ZnBiIO2 (RT): ML-estimated bulk modulus B = 59 GPa
La4.85Tb0.15Ti5O17.05 (RT): ML-estimated bulk modulus B = 132 GPa
Ba0.4Sr0.6CO3 (RT): ML-estimated bulk modulus B = 51 GPa
TiLa (RT): ML-estimated bulk modulus B = 32.0 GPa
P-6m2 Re3O (RT): ML-estimated bulk modulus B = 404 GPa
R-3m Sn3.6Ge0.4P2.65 (RT): ML-estimated bulk modulus B = 44.9 GPa
Sr0.8Ca0.2Pd2Ge2 (RT): ML-estimated bulk modulus B = 85 GPa
K3Bi2Br9 (RT): ML-estimated bulk modulus B = 15.3 GPa
Ta1.128Ba0.2Se1.8 (RT): ML-estimated bulk modulus B = 77 GPa
Ho2Se2O7 (RT): ML-estimated bulk modulus B = 96 GPa
C0.99B0.01 (RT): ML-estimated bulk modulus B = 419 GPa
Cs0.83Fe1.548V0.172Se2 (RT): ML-estimated bulk modulus B = 30.9 GPa